Output of a DFT surrogate (not calculations).

With ML-r²SCAN, we obtain for La5Zn9In3SbAu (Cmcm) a bulk modulus of 69 GPa.

With ML-r2SCAN with HSE06 band edges, we obtain for Al on the Zr site in La2 S5 Zr1 (Pnma) (remark: further charges may be stable) a transition level above valence band (0/-1) of 0.30 eV.

With ML-r2SCAN+rVV10, we obtain for Ag1 Cd2 Ga1 O2 Se2 (001) (Cm) a surface energy of 0.51 J/m².

Calculations on amorphous silicon yttrium oxynitride (Si0.85Y0.15O1.107N0.545) with ML-r2SCAN+rVV10 (remark: a learned potential made the glass) yield a Young's modulus of 119 GPa.

With ML-HSE06 + spin-orbit coupling, we obtain for the AlGaSb (87.5% Al)/In0.25Al0.75As0.6875Sb0.3125 interface, (001) orientation, at the in-plane lattice constant of InP (remark: this method failed a lab check) an electron barrier from the first layer into the second of 0.04 eV.

Calculations on Ge1 Si1 (0001) (R-3m) with ML-r²SCAN yield an ionization potential of 4.87 eV.

Calculations on amorphous Ti71Si23Ba6 oxide with ML-r2SCAN with HSE06's shift (remark: a learned potential made the glass; this method failed a lab check) yield a predicted Tauc gap of 4.21 eV.

Calculations on the MoTe2(001) (P21/m)/SiO2(101) (P41212) interface with ML-r2SCAN+rVV10 with HSE06 band edges (remark: this method failed a lab check) yield an electron barrier of 2.99 eV.